# Approximate values from a learned model (not calculations)

| compound | space group | functional | mean lattice thermal conductivity with one isotope of each element at 300 K by the Boltzmann equation in r2SCAN [W/(m K)] |
|---|---|---|---|
| Cs3AmSb2O6 | #164 | ML-r2SCAN meta-GGA | 1.71 |